Ac2Ge2O7 (#17), at a temperature of 300 K by ML-r²SCAN → median mean free path of heat-carrying phonons 23.6 nm
Cu2BeSnTe2S2 (C2), at 300 K by ML-r2SCAN+rVV10 → median mean free path of heat-carrying phonons 131 nm
GaSiO2N (#12), at a temperature of 300 K by ML-r²SCAN → median mean free path of heat-carrying phonons 125 nm
RbGaSe2 (R-3m), at 300 K by ML-r2SCAN+rVV10 → median mean free path of heat-carrying phonons 5.6 nm
Mn3AlO6 (#6), at a temperature of 300 K by ML-r2SCAN+rVV10 → median mean free path of heat-carrying phonons 41 nm
Ti3I2BrN3 (#119), at a temperature of 300 K by ML-r2SCAN+rVV10 → median mean free path of heat-carrying phonons 34.8 nm
SrTe2 (#205), at a temperature of 300 K by ML-r2SCAN+rVV10 → median mean free path of heat-carrying phonons 7.5 nm
Na9Li9N2O6 (#74), at a temperature of 300 K by ML-r²SCAN → median mean free path of heat-carrying phonons 8.6 nm
plutonium(IV) chloride (#13), at a temperature of 300 K by ML-r2SCAN+rVV10 → median mean free path of heat-carrying phonons 16.3 nm
Cu2ZnSnTe3S (Cm), at 300 K by ML-r2SCAN+rVV10 → median mean free path of heat-carrying phonons 122 nm
Sr6Co4O13 (#12), at a temperature of 300 K by ML-r2SCAN+U → median mean free path of heat-carrying phonons 16.5 nm
KNaHfS3 (#63), at a temperature of 300 K by ML-r²SCAN → median mean free path of heat-carrying phonons 7.6 nm
Ba3NiAs2O9 (#126), at a temperature of 300 K by ML-r2SCAN+U → median mean free path of heat-carrying phonons 16.5 nm
MnPt3O8 (P-3m1), at 300 K by ML-r2SCAN+U → median mean free path of heat-carrying phonons 203 nm
Ca5La3Nd3HfBi3O21 (#7), at a temperature of 300 K by ML-r²SCAN → median mean free path of heat-carrying phonons 19.9 nm
Ba10Zn2Ni3Se15O45 (#2), at a temperature of 300 K by ML-r2SCAN+U → median mean free path of heat-carrying phonons 18.3 nm
LuGaAsP (R3m), at 300 K by ML-r2SCAN+rVV10 → median mean free path of heat-carrying phonons 71 nm
BaSc2CoS5 (I4/mcm), at 300 K by ML-r²SCAN → median mean free path of heat-carrying phonons 13.3 nm
CsBe4As3 (P4/mmm), at 300 K by ML-r2SCAN+rVV10 → median mean free path of heat-carrying phonons 17.0 nm
TlInAs2O7 (#2), at a temperature of 300 K by ML-r²SCAN → median mean free path of heat-carrying phonons 2.21 nm
Cs2AgAuBr6 (#139), at a temperature of 300 K by ML-r2SCAN+rVV10 → median mean free path of heat-carrying phonons 5.2 nm
MnIn2Te3S (#1), at a temperature of 300 K by ML-r2SCAN+rVV10 → median mean free path of heat-carrying phonons 68 nm
Ag2HgSnTe2S2 (C2), at 300 K by ML-r2SCAN+rVV10 → median mean free path of heat-carrying phonons 5.5 nm
Ca6ZrO8 (#225), at a temperature of 300 K by ML-r²SCAN → median mean free path of heat-carrying phonons 46 nm